Estimated by a model fitted to DFT

According to surrogate HSE06, the nearest-neighbour pair of the C interstitial and the Sc-on-Al substitution in rhombohedral LaAlO3 (remark: shallow levels aren't counted) has a transition level for +4/+1 relative to the VBM of 2.28 eV. At the ML-predicted HSE06 level, the B-on-Hf substitution in the first coordination shell of a single P atom replacing Hf in o-HfO2 [Pca21] (remark: shallow levels aren't counted) shows a +1/0 level relative to the VBM of 1.02 eV. At the ML-predicted HSE06 level, a nearest-neighbor pair of B substituting for Si and substitutional Ag on the Si sublattice in 4H-SiC (remark: shallow levels aren't counted) shows a E(-2/-3) − E_VBM of 2.08 eV. At the ML-estimated HSE06 level, As on Hf's site next to Sr on Hf's site in hafnon, HfSiO4 (remark: shallow levels aren't counted) shows a ε(-3/-5) referenced to the valence band edge of 6.52 eV. According to ML-HSE06, the La_Mg-Fe_i complex in MgO [Fm-3m] (remark: shallow levels aren't counted) has a +4/+3 level, VBM-referenced of 0.86 eV. At the ML-predicted HSE06 level, Hf on Al's site next to Na on Al's site in wurtzite AlN (remark: shallow levels aren't counted) shows a ε(+1/0) referenced to the valence band edge of 0.8 eV. At the surrogate HSE06 level, the In_Si-La_Si complex in silicon (remark: shallow levels aren't counted) shows a transition level above valence band (+1/0) of 0.37 eV. At the ML-estimated HSE06 level, the nearest-neighbour configuration of Ge on the Mo sublattice and substitutional Si on the Mo site in 2H-MoS2 [P63/mmc] (remark: shallow levels aren't counted) shows a transition level for -1/-2 relative to the VBM of 0.57 eV. At the ML-estimated HSE06 level, the nearest-neighbour pair of Li occupying one Al site and substitutional Mo on the Al site in α-Al2O3 (remark: shallow levels aren't counted) shows a E(-2/-3) − E_VBM of 7.27 eV. At the ML-estimated HSE06 level, the nearest-neighbour configuration of Ca substituting for In and one Be atom in place of a host In atom in bixbyite In2O3 [Ia-3] (remark: shallow levels aren't counted) shows a (0/-1) level measured from the valence band maximum of 1.51 eV. According to estimated HSE06, the first-neighbour pair formed by Ta on the Zr sublattice and As occupying one Zr site in monoclinic ZrO2 (remark: shallow levels aren't counted) has a thermodynamic +2/0 level above the valence band of 3.02 eV. At the ML-predicted HSE06 level, O occupying one Se site and C substituting for Se on neighbouring sites in 2H-WSe2 [P63/mmc] (remark: shallow levels aren't counted) shows a -1/-2 ionization level above the VBM of 1.23 eV. At the ML-estimated HSE06 level, one Mn atom in place of a host Ga atom immediately neighbouring the Cl_O substitutional defect in monoclinic Ga2O3 (remark: shallow levels aren't counted) shows a E(+1/0) − E_VBM of 2.23 eV. At the surrogate HSE06 level, the Se-on-O substitution and Ga substituting for Sn on neighbouring sites in rutile SnO2 [P42/mnm] (remark: shallow levels aren't counted) shows a transition level above valence band (+5/+3) of 0.32 eV. According to surrogate HSE06, F on O's site next to Sn on Ge's site in quartz-type GeO2 (remark: shallow levels aren't counted) has a thermodynamic charge transition level (+1/-1) from the valence band of 3.76 eV. According to ML-predicted HSE06, Ca substituting for Si in the first coordination shell of the C-on-O substitution in quartz (SiO2) [P3221] (remark: shallow levels aren't counted) has a position of the -2/-3 level above the VBM of 6.54 eV.